Every entry in this file is a machine-learned estimate of what the listed functional would return, not a calculated or measured result. Some random noise has been added.

The ML-predicted HSE06 number for the binding energy (drop in energy from two distant neutral defects to one neutral pair) of a complex of a single Pt atom replacing Ga and the Mn_i defect at nearest-neighbour separation in InGaZnO4 (P2/m) is 1.8 eV.
For the Sn(100)/MoO2(010) (tugarinovite structure) junction incorporating 7.4 atoms/nm² of P (remark: not checked against measurements), the relaxed film-substrate work of separation at the ML-predicted r2SCAN level of theory is 0.09 J/m².
If ML-predicted HSE06 is used for TiO2 (P42/mnm) with Hf on the Ti sublattice sitting right next to one P atom in place of a host Ti atom (remark: all defects neutral), the resulting defect-defect binding energy is 1.1 eV.
The entry for interstitial Zn trapped by a vacancy decorated with three Te on adjacent substitutional sites in Ge records the ML-predicted HSE06 interstitial detachment energy (cost of moving the added interstitial far from the cluster, all species neutral) as 2.2 eV.
The ML-predicted HSE06 number for the complex binding energy (sum of the two neutral formation energies minus that of the neutral pair) of the O monovacancy and Bi substituting for O in adjacent positions in the Y2O3 (Ia-3) lattice is about 3.9 eV.
When the dopant-decorated vacancy BV in Si (Fd-3m) with a single Na interstitial attached is treated with ML-predicted HSE06, the attachment energy (one extra neutral interstitial joining a neutral cluster, positive if bound) is 2.7 eV.
ML-predicted HSE06 | germanium with substitutional Mg on the Ge site sitting right next to the S_i defect | binding energy (neutral pair relative to its separate neutral parts, positive if bound) | 1.4 eV
ML-predicted HSE06 puts the binding energy (cost of moving the two defects far apart, all species neutral) for an empty W lattice site adjacent to the Mo-on-W substitution in monolayer WSe2 at 0.6 eV.
Note that the ML-predicted HSE06 complex binding energy (sum of the two neutral formation energies minus that of the neutral pair) for C substituting for N and an extra Pd atom between lattice sites side by side in BN (P63/mmc) is 3.8 eV.
Note that the ML-predicted r2SCAN segregation energy (negative when the best interface site is more stable than a site inside the semiconductor) for substitutional Bi on the Si site at the junction of Rh2Si and SiGe(001) (remark: an idealized interface) is -1.4 eV.
For reference, the ML-predicted HSE06 neutral-pair binding energy for a complex of an interstitial Co atom and one C atom in place of a host O atom at nearest-neighbour separation in β-Ga2O3 is about 3.24 eV.
